Learned estimates of DFT results:

formula & symmetry & theory & formation energy from the elements [eV per atom] \\
\hline
K5Te4 & I4/m & ML-DFT (r2SCAN) & -1.07 \\
U$_{3}$K$_{4}$O$_{10}$ & Cmmm, orthorhombic & ML-r2SCAN+U & -3.04 \\
Ru$_{7}$Ti$_{4}$As$_{6}$ & Im$\bar{3}$m, cubic & ML-DFT (r2SCAN) & -0.60 \\
Ge2As4OsRu & P-1 & ML-hybrid DFT (HSE06) & -0.26 \\
CrCaInS$_{4}$ & P2$_{1}$/m, monoclinic & ML-DFT (r2SCAN) & -1.26 \\
SrCaAgSn & F-43m & ML-DFT (r2SCAN) & -0.53 \\
Ni17S18 & R-3m & ML-DFT (r2SCAN) & -0.45 \\
BeBaHF$_{3}$ & Pnma, orthorhombic & ML-r2SCAN+U & -3.13 \\